1. Ni (111) deposited on Ti2N (111): ML-r2SCAN+rVV10 (remark: this method failed a lab check) work of separation 3.71 J/m2
2. TiN (001) deposited on MgGa2O4 (001): ML-r2SCAN+rVV10 (remark: this method failed a lab check) work of separation 1.25 J/m2
3. Ni (001) deposited on YPO4 (100): ML-r2SCAN+rVV10 (remark: this method failed a lab check) work of separation 1.02 J/m2
4. Cd(0001) on YPO4(100) (zircon structure): ML-r2SCAN+rVV10 (remark: this method failed a lab check) work of separation 0.49 J/m2
5. Ag (001) deposited on LiTaO3 (10−10): ML-r2SCAN+rVV10 (remark: this method failed a lab check) work of separation 0.64 J/m2
6. Pd (111) deposited on TaC (001): ML-r2SCAN+rVV10 (remark: this method failed a lab check) work of separation 3.34 J/m2
7. Cu3Au (111) deposited on Ti2N (101): ML-r2SCAN+rVV10 (remark: this method failed a lab check) work of separation 2.83 J/m2
8. W(110) on CaO(001) (rock salt structure): ML-r2SCAN+rVV10 (remark: this method failed a lab check) work of separation 1.14 J/m2
9. Mg(0001) on LaInO3(010) (orthorhombic perovskite structure): ML-r2SCAN+rVV10 (remark: this method failed a lab check) work of separation 2.71 J/m2
10. Ta (110) deposited on Al-terminated Nb2AlC (0001): ML-r2SCAN+rVV10 (remark: this method failed a lab check) work of separation 4.31 J/m2
11. In (101) deposited on LaOBr (001): ML-r2SCAN+rVV10 (remark: this method failed a lab check) work of separation 0.26 J/m2
12. RuAl (110) deposited on B-terminated TiB2 (0001): ML-r2SCAN+rVV10 (remark: this method failed a lab check) work of separation 4.98 J/m2